{"compound": "RhIrIn6", "space_group": "Cmmm", "method": "ML-r2SCAN", "unscreened plasma frequency [eV]": 4.5}
{"compound": "Ca4Pd2Sn3", "space_group": "Pma2", "method": "ML-r2SCAN", "unscreened plasma frequency [eV]": 3.0}